Surrogate-model predictions for known or invented materials

Formula	Symmetry	System	Theory	Remark	Result
Sr3CaMg2Sb2As2	Cmm2	-	ML-r2SCAN and r2SCAN+rVV10	-	static relative permittivity 15.2
(010)-oriented La2V3O8 surface	P-1	from the bulk band edges	ML-hybrid DFT (HSE06)	-	IP 4.29 eV
O-terminated delafossite-type PtCoO2(0001)–Al(111) interface	-	-	ML-r2SCAN+rVV10	this method failed a lab check	interfacial work of separation 3.98 J m⁻²
a-(La2O3)0.258(ZrO2)0.503(HfO2)0.239	-	-	ML-r2SCAN with HSE06's shift	a learned potential made the glass; this method failed a lab check	predicted E_Tauc 5.25 eV
Ir3Be on amorphous SiO2	-	-	ML-DFT (r2SCAN)	a learned potential made the glass; this method failed a lab check	effective work function 4.70 eV
(001)-oriented SrTiGe2 surface	Cmcm	-	ML-DFT (r2SCAN)	-	E_vac − EF 3.51 eV
(11-3)-oriented Hf5In2B8 surface	C2/m	-	ML-DFT (r2SCAN)	-	DFT-r2SCAN adsorption energy of atomic oxygen -2.23 eV
amorphous Sb62Al21Y17 oxynitride with 12% N	-	-	ML-DFT (r2SCAN)	a learned potential made the glass	energy of formation (E_form) -2.11 eV atom⁻¹